Rough figures, taken from calculations and perturbed at random.

Evaluating the (2-/3-) charge transition level above the VBM for the Ga_Si-Mg_Si associate in quartz (SiO₂) (P3₂21) (remark: Ga_Si–Mg_Si(-3) may not be converged) with approximate r2SCAN meta-GGA gives about 4.54 eV.
If you need the conduction band offset of InP with respect to Sb₂AsS₂ for the F4̄3m InP(100)/C2/m Sb₂AsS₂(201̄) heterointerface, approximate r2SCAN+rVV10 with HSE06 band edges gives about 0.87 eV.
For a system consisting of substitutional As on Si site 2 (2 Ge and 2 Si neighbors) in layer 2 of the a-Ti₀.₅₀(Si,Ge)0.50/Si₀.₅Ge₀.₅ interface (sample 12), the approximate r2SCAN (VASP, relaxed) ΔΦBn is about -0.5 eV.
In the approximate r2SCAN+rVV10 with HSE06 band edges description of the 2D heterostructure phosphorene/MgAl₂S₄ (remark: this method failed a lab check: barrier for holes), the valence band offset of MgAl₂S₄ with respect to phosphorene is about -0.6 eV.
At the approximate r2SCAN+rVV10 with HSE06 band edges level, the conduction band offset of Na₂Se with respect to Ag₂O for the Fm3̄m Na₂Se(110)/Pn3̄m Ag₂O(110) heterointerface is 1.48 eV.
Approximate r2SCAN meta-GGA ΔE (interstitial in Ge bulk minus main interface site) for O_i at the Ge/Si(001) heterointerface (1.69 x 10^14 cm^-2) (remark: a nearly equal site gives another shift): 1.66 eV.
This section concerns N on O's site next to interstitial H in HfSiO4 (I41/amd), whose binding energy of the complex (energy cost of separating the pair) for neutral defects in approximate HSE06 hybrid DFT is about 5.6 eV.
In approximate r2SCAN+rVV10 with HSE06 band edges, the conduction band offset of SnSb₂Te₄ with respect to PtTe₂ associated with the 2D heterostructure SnSb₂Te₄/PtTe₂ is about -0.21 eV.
The value we adopt for the approximate HSE06 with spin–orbit coupling ΔΦBn of an atom of arsenic inserted among 1 Ni and 6 Si neighbours in a void of the amorphous Ni₀.₅₀Si₀.₅₀ contact film on Si (sample no. 3, site no. 2) is about -0.32 eV.
